Neural-network predictions for known or invented materials (not calculations)

With ML-DFT (r2SCAN), we obtain for Sc2NiGa (110) (Fm-3m) an E_vac − EF of 3.7 eV.